The numbers that follow are not calculations or measurements: all are machine-learned estimates of what the specified method would give. Some random noise has been added.

With ML-estimated HSE06, the defect-defect binding energy for the Li interstitial as a nearest neighbour of Ta on the Ca sublattice in fluorite CaF2 (remark: all defects neutral) is 0.4 eV.
Within the ML-estimated HSE06 approximation, the pair binding energy for one Pt atom in place of a host Si atom in the first coordination shell of substitutional Li on the Si site in SiGe, ordered as zinc blende (the real alloy is random) (remark: all defects neutral) takes the value 0.4 eV.
For a complex of Zr at an interstitial site and substitutional Hf on the In site at nearest-neighbour separation in zinc-blende InP, ML-estimated HSE06 gives the pair binding strength (energy by which the neutral pair lies below its separate neutral constituents) as about 0.5 eV.
The short answer is that the ML-estimated r2SCAN dopant segregation energy (positive if the dopant prefers the semiconductor interior to every interface site) for the PtGe2/Si(110) interface with a single Mo interstitial (remark: an idealized interface) is about -2.5 eV.
We consider Al at a site normally held by Si adjacent to a single Pd atom replacing Si in silicon, for which the ML-estimated HSE06 binding energy (separated minus paired, all defects neutral) is about 0.20 eV.
In the ML-estimated HSE06 description of the nearest-neighbour pair of a single O vacancy and a single Ti interstitial in HfSiO4, the binding energy (separated minus paired, all defects neutral) is 2.82 eV.
